Surrogate-model predictions

When a film of Ti₅Al₂C₃ (0001) (R3̄m) on NbBO₄ (100) (I4₁/amd) is calculated with estimated r2SCAN+rVV10 (remark: this method failed a lab check: work of separation), the interface separation energy is 3.63 J/m2.
When a film of PrPt₂ (100) (Fd3̄m) on Mo₂GaC (0001) (P6₃/mmc) is calculated with estimated r2SCAN+rVV10, the interface separation energy is 3.81 J/m2.
We ran estimated r2SCAN+rVV10 on ZrO₂ (1̄11) (baddeleyite structure) with a Mg (0001) overlayer (remark: this method failed a lab check: a work of adhesion's change between two substrates) and found that its work of interfacial separation per unit area is 0.99 J/m2.
When I4/mmm Na4OI2(001) on I-42m Zr3GeO8(001) is calculated with estimated r2SCAN+rVV10, the interface separation energy is 0.3 J/m2.